formula, symmetry, theory, result
Ba4Sc3InAg4Se12, P21/m, ML-HSE06, refractive index 2.65
RhTlO2, R-3m, ML-r²SCANh, estimated direct band gap 1.98 eV
Fe6SiZn5, Cmmm, ML-r²SCAN, magnon energy bandwidth 428 meV
Pd2BaSe4, Fd-3m, ML-r²SCAN, λ at the reflectance dip 466 nm
P-3m1 Pr2O3(0001)/P4_2/mnm NiF2(110), -, ML-r²SCAN+rVV10, shortest nearest-neighbor distance across the interface 1.92 angstrom
W3Sn2Tl6BaO15, Pnma, ML-r²SCAN, "m*_DOS,h 2.62 m0"
ZnVBe6B6PO21, C2/c, ML-r²SCAN, estimated volume deformation potential of the minimum direct band gap -0.69 eV
Pd2Ag8Sn, C2/m, ML-r²SCAN, spectral reflectance R(λ) at 633 nm 73.2 %
MgRu3Zr4, Pmmm, ML-r²SCAN, interband contribution to ε_2 at 5 eV 12.3
ScP, Fm-3m, ML-r²SCAN+rVV10, ε″(633 nm) 13.5
Lu13PbN13, P4/nmm, ML-r²SCAN, crystallographic density D_x 11.5 g/cm³
I-42d CuInS2(101)/I4/mmm Ca4Sb2O(001), -, ML-r²SCAN+rVV10, interfacial dipole shift 1.17 eV